Li2In5Cu3Hg10Se20 (P-1); ML-r2SCAN+rVV10; lattice contribution to the thermal conductivity at 300 K (directional average, single isotope per element, r2SCAN + BTE): 0.41 W/(m·K)
ScIn2AsO6 (R3), at 300 kelvin; ML-r2SCAN+U; lattice thermal conductivity κ_pure of isotopically pure material: 5.3 W/(m·K)
Be4Ga4Te3As4Se (P2_1/m), at 300 kelvin; ML-DFT (r2SCAN); lattice thermal conductivity κ_pure of isotopically pure material: 20.8 W/(m·K)
CdAs (P2_1/c), temperature: 300; ML-DFT (r2SCAN); lattice contribution to the thermal conductivity at 300 K (directional average, single isotope per element, r2SCAN + BTE): 1.74 W/(m·K)
Ga2SbAs (P-4m2), at 300 K; ML-r2SCAN+rVV10; lattice thermal conductivity κ_pure of isotopically pure material: 27.0 W/(m·K)
Au4CdP12 (P2_1/c), temperature: 300; ML-DFT (r2SCAN); lattice contribution to the thermal conductivity at 300 K (directional average, single isotope per element, r2SCAN + BTE): 0.60 W/(m·K)
Tl4Sn2Te5Se (P-1); ML-r2SCAN+rVV10; lattice contribution to the thermal conductivity at 300 K (directional average, single isotope per element, r2SCAN + BTE): 0.271 W/(m·K)
NaAg3Sc4S8 (P1), temperature: 300; ML-DFT (r2SCAN); lattice contribution to the thermal conductivity at 300 K (directional average, single isotope per element, r2SCAN + BTE): 0.86 W/(m·K)
MgAl2C2 (P-3m1), temperature: 300; ML-DFT (r2SCAN); lattice contribution to the thermal conductivity at 300 K (directional average, single isotope per element, r2SCAN + BTE): 19.6 W/(m·K)
LiMgSb (P6_3mc), at 300 kelvin; ML-DFT (r2SCAN); lattice thermal conductivity κ_pure of isotopically pure material: 2.89 W/(m·K)
SrZn2N2 (I4_1/amd), temperature: 300; ML-DFT (r2SCAN); lattice contribution to the thermal conductivity at 300 K (directional average, single isotope per element, r2SCAN + BTE): 4.6 W/(m·K)
AgMg2InSe4 (Cccm); ML-r2SCAN+rVV10; lattice contribution to the thermal conductivity at 300 K (directional average, single isotope per element, r2SCAN + BTE): 1.00 W/(m·K)
Sb4MnOSe6 (P63mc), at 300 K; ML-DFT (r2SCAN); lattice thermal conductivity κ_pure of isotopically pure material: 0.80 W/(m·K)
Ti3CuPb2BrO8 (Pc), at 300 kelvin; ML-r2SCAN+rVV10; lattice thermal conductivity κ_pure of isotopically pure material: 1.91 W/(m·K)
CsCuSiS3 (P2_1/c); ML-r2SCAN+rVV10; lattice contribution to the thermal conductivity at 300 K (directional average, single isotope per element, r2SCAN + BTE): 0.72 W/(m·K)
Ga4GeSO6 (P-1), at 300 K; ML-DFT (r2SCAN); lattice thermal conductivity κ_pure of isotopically pure material: 5.9 W/(m·K)
AgHgGaTe3 (Cm), at 300 kelvin; ML-r2SCAN+rVV10; lattice thermal conductivity κ_pure of isotopically pure material: 0.70 W/(m·K)
Bi2SnO5 (I4_1/amd); ML-DFT (r2SCAN); lattice contribution to the thermal conductivity at 300 K (directional average, single isotope per element, r2SCAN + BTE): 1.68 W/(m·K)
orthorhombic Ru2Si3; ML-DFT (r2SCAN); lattice contribution to the thermal conductivity at 300 K (directional average, single isotope per element, r2SCAN + BTE): 5.6 W/(m·K)
PrAl3C3 (P-6m2), temperature: 300; ML-DFT (r2SCAN); lattice contribution to the thermal conductivity at 300 K (directional average, single isotope per element, r2SCAN + BTE): 13.1 W/(m·K)
Cs4SnSb3 (P21); ML-DFT (r2SCAN); lattice contribution to the thermal conductivity at 300 K (directional average, single isotope per element, r2SCAN + BTE): 0.240 W/(m·K)
BiV2SbO8 (C2), temperature: 300; ML-r2SCAN+rVV10; lattice contribution to the thermal conductivity at 300 K (directional average, single isotope per element, r2SCAN + BTE): 1.32 W/(m·K)
Na12LaY3As8 (R3m); ML-r2SCAN+rVV10; lattice contribution to the thermal conductivity at 300 K (directional average, single isotope per element, r2SCAN + BTE): 1.03 W/(m·K)
Na3CePu2Se6 (C2/m), at 300 kelvin; ML-r2SCAN+rVV10; lattice thermal conductivity κ_pure of isotopically pure material: 2.36 W/(m·K)
Gd3Zn15CuSn2S23 (P-4m2), at 300 kelvin; ML-DFT (r2SCAN); lattice thermal conductivity κ_pure of isotopically pure material: 3.7 W/(m·K)
RaSrTi8Cu6O24 (Im-3), at 300 K; ML-DFT (r2SCAN); lattice thermal conductivity κ_pure of isotopically pure material: 4.4 W/(m·K)
TlGdS2 (R-3m), at 300 kelvin; ML-r2SCAN+rVV10; lattice thermal conductivity κ_pure of isotopically pure material: 1.96 W/(m·K)
Si3As4 (P-43m), at 300 K; ML-DFT (r2SCAN); lattice thermal conductivity κ_pure of isotopically pure material: 21.5 W/(m·K)
BeWO4 (I-4), temperature: 300; ML-r2SCAN+rVV10; lattice contribution to the thermal conductivity at 300 K (directional average, single isotope per element, r2SCAN + BTE): 4.3 W/(m·K)
CdGa4As4Se (R3m), at 300 kelvin; ML-DFT (r2SCAN); lattice thermal conductivity κ_pure of isotopically pure material: 11.6 W/(m·K)
Ba3BeGe4P2Se4 (P21/c), at 300 K; ML-r2SCAN+rVV10; lattice thermal conductivity κ_pure of isotopically pure material: 0.90 W/(m·K)
Al4Cd3GaCu5Te13 (P-1), at 300 kelvin; ML-r2SCAN+rVV10; lattice thermal conductivity κ_pure of isotopically pure material: 3.7 W/(m·K)